# Neural-network predictions for known or invented materials

We ran ML-r2SCAN+rVV10 on monoclinic Ag2CdGeTeS3 (space group Cm) and found that its volume is 24.6 Å³/atom.
When monoclinic La12SiRu2N6 (space group C2/m) is calculated with ML-r2SCAN+rVV10, the states at Fermi level with spin-orbit coupling is 0.453 per eV per atom.
We ran ML-r2SCAN on monoclinic CsIr2In2 (space group C2/m) and found that its longitudinal sound speed is 2.63 km/s.
When tetragonal CsLi2I3 (space group P-4m2) is calculated with ML-r2SCAN, the r2SCAN gap without the coupling is 4.73 eV.
When orthorhombic Na3OSr2BiAs2 (space group Amm2) is calculated with ML-r2SCAN+rVV10, the cohesive energy is 3.30 eV/atom.
We ran ML-HSE06 on an oxygen interstitial (O_{i}) in triclinic ZnSi2O5 (space group P-1) (remark: further charges may be stable) and found that its transition level below conduction band (0/-1) is 3.14 eV.
We ran ML-r2SCAN on tetragonal Sc3CoNi2IrO9 (space group P4/mmm) and found that its size of the spin polarisation at Fermi level is 8.6 %.
When a nickel substitutional on zinc (NiZn) in rhombohedral Zn4SeS3 (space group R3m) is calculated with ML-r2SCAN with HSE06 band edges (remark: further charges may be stable), the transition level below conduction band (+1/0) is 2.59 eV.
We ran ML-r2SCAN+rVV10 on a film of WC-type molybdenum phosphide (10-10) on orthorhombic barium zinc oxysulfide (010) and found that its shortest distance across is 2.33 Å.
When orthorhombic BaYCuSeO2 (space group Cmcm) is calculated with ML-r2SCAN + spin-orbit coupling, the valence spin splitting coefficient α is 0.0000 eV Å.
We ran ML-r2SCAN on Ba5LaTi9Si12 (space group I4mm) and found that its universal anisotropy index is 0.51.
We ran ML-r2SCAN on hexagonal ScMgAu (space group P-62m) and found that its interband ε2 (1.25 eV) is 26.5.
We ran ML-r2SCAN on tetragonal NbFeRuZn (space group I-4m2) and found that its unscreened plasma energy of free electrons is 2.48 eV.
When monoclinic Y6CrCo3Ir2O18 (space group P2_1/c) is calculated with ML-r2SCAN+U, the density is 6.99 g/cm³.
We ran ML-r2SCAN on FePdSb (space group P4/m) and found that its mean field temperature is 599 K.
When orthorhombic Nb4Ga (space group Fmmm) is calculated with ML-r2SCAN, the colour CIELAB (L*) is 81.3.